Q: What does ML-DFT (r2SCAN) give for Mg5TiZn6 in Cmmm?
A: The rms Fermi velocity ⟨v_F²⟩^(1/2) is 5.92 ×10⁵ m/s.

Q: What does ML-r²SCAN+rVV10 give for SbTe3Mo4Se11 in P1?
A: The rms Fermi velocity ⟨v_F²⟩^(1/2) is 1.91 ×10⁵ m/s.

Task: estimate the ML-DFT (r2SCAN) result for ScOsRuAl in F-43m.
Answer: rms Fermi velocity ⟨v_F²⟩^(1/2) 4.39 ×10⁵ m/s

Task: estimate the ML-DFT (r2SCAN) result for Hf2TiCo2Si3 in Cmcm.
Answer: rms Fermi velocity ⟨v_F²⟩^(1/2) 2.52 ×10⁵ m/s